Ir3Cu on amorphous ZrO2 by ML-r²SCAN (remark: a learned potential made the glass) → unrelaxed W_sep 1.9 J m⁻²